Compound; Symmetry; Theory; Electron effective mass along c [m_e]
C9F5IO3; R-3; ML-r2SCAN+rVV10; 5.1
O10H10Br2CdN2; Pnnm; ML-r2SCAN+rVV10; 2.01
NaBF4; P1; ML-r2SCAN; 0.65
La3HgAsS7; P6_3; ML-r2SCAN; 0.75
Tl9SmSe6; I4/m; ML-r2SCAN+rVV10; 0.217
Bi4O3Se3; R3m; ML-r2SCAN+rVV10; 1.15
In2SnTeO8; Cmmm; ML-r2SCAN; 0.211
Na5MnN4; Pmmn; ML-r2SCAN; 2.81
CaAl2O4 (monocalcium aluminate); P3m1; ML-r2SCAN; 0.50
SrCa2ZnO4; Cmcm; ML-r2SCAN; 0.46
Ca2MgNb2O8; C2/c; ML-r2SCAN+U; 3.4
CuPI; R-3m; ML-r2SCAN+rVV10; 0.91